Surrogate-model predictions

With ML-predicted r2SCAN+rVV10, we obtain for orthorhombic W₂C(010) grown on cubic HfB₁₂(111) a work of separation of 5.5 J/m².